Estimates for ideal, clean interfaces

{"compound": "PtTe (0001) on CaH2 (001)", "method": "estimated r²SCAN+rVV10", "remark": "this method failed a lab check: work of separation", "work of separation [J/m²]": 0.5}
{"compound": "Nb3Ge (100) on KF (100)", "method": "estimated r²SCAN+rVV10", "remark": "this method failed a lab check: work of separation", "work of separation [J/m²]": 0.79}
{"compound": "ZrSi (010) on ferroelectric orthorhombic HfO2 (110)", "method": "estimated r²SCAN+rVV10", "remark": "this method failed a lab check: work of separation", "work of separation [J/m²]": 1.52}
{"compound": "MgCu2 (110) on NiAl (110)", "method": "estimated r²SCAN+rVV10", "work of separation [J/m²]": 3.05}
{"compound": "TiIr3 (110) on ZrSe3 (001)", "method": "estimated r²SCAN+rVV10", "remark": "this method failed a lab check: work of separation", "work of separation [J/m²]": 2.38}
{"compound": "Fm-3m Rh2P(111) on R-3m TlErS2(0001)", "method": "estimated r²SCAN+rVV10", "remark": "this method failed a lab check: work of separation", "work of separation [J/m²]": 0.69}
{"compound": "WC (10-10) on BaNbO3 (110)", "method": "estimated r²SCAN+rVV10", "work of separation [J/m²]": 2.63}
{"compound": "LaBi (100) on Ti5Se4 (100)", "method": "estimated r²SCAN+rVV10", "work of separation [J/m²]": 0.68}
{"compound": "TaO2 (100) on TiSi (210)", "method": "estimated r²SCAN+rVV10", "work of separation [J/m²]": 1.44}
{"compound": "NdZn (111) on Sc3InN (100)", "method": "estimated r²SCAN+rVV10", "work of separation [J/m²]": 2.31}
{"compound": "Al (110) on AgBr (110)", "method": "estimated r²SCAN+rVV10", "remark": "this method failed a lab check: work of separation", "work of separation [J/m²]": 1.05}
{"compound": "Im-3m Mo(111) on Pm-3m MgPd(110)", "method": "estimated r²SCAN+rVV10", "work of separation [J/m²]": 2.94}
{"compound": "SrS (100) on SnO (001)", "method": "estimated r²SCAN+rVV10", "work of separation [J/m²]": 0.28}
{"compound": "P63/mmc Co(10-10) on Cmcm HfSi2(021)", "method": "estimated r²SCAN+rVV10", "work of separation [J/m²]": 3.79}
{"compound": "Ni (111) on Ti2O3 (11-20)", "method": "estimated r²SCAN+rVV10", "work of separation [J/m²]": 2.51}
{"compound": "Os (0001) on AlPO4 (0001)", "method": "estimated r²SCAN+rVV10", "remark": "this method failed a lab check: work of separation", "work of separation [J/m²]": 2.02}